Surrogate-model predictions for possibly hypothetical materials:

Na$_2$IrO$_3$ (P-1) | ML-r²SCAN | B$_0$: 101 GPa